ML estimates for known or invented materials

When Li4LaAg5 [P4/mmm] is calculated with ML-r²SCAN, the Drude plasma frequency is 5.2 eV.
We ran ML-r²SCAN on Nb3V3In4Co2Mo2C6 [I4/mmm] and found that its Drude plasma frequency is 2.8 eV.